Values estimated by a neural network for possibly hypothetical materials.

ML-r2SCAN with HSE06's shift run on amorphous Si17.9Al8.3Mg8.3B7.1O40.2N18.1 (remark: a learned potential made the glass; this method failed a lab check) finished: predicted Tauc gap = 5.35 eV
ML-r2SCAN meta-GGA run on YNb4Sb2 (space group C2, #5) finished: predicted energy band gap = 0.00 eV
ML-r2SCAN meta-GGA run on Ca on AlGaN2(000-1) finished: areal energy density of the interface = -0.05 J/m2
ML-r2SCAN meta-GGA run on Ca2MoN3 (space group Cmce), (010) surface finished: meta-GGA (r2SCAN) adsorption energy for *O = -0.81 eV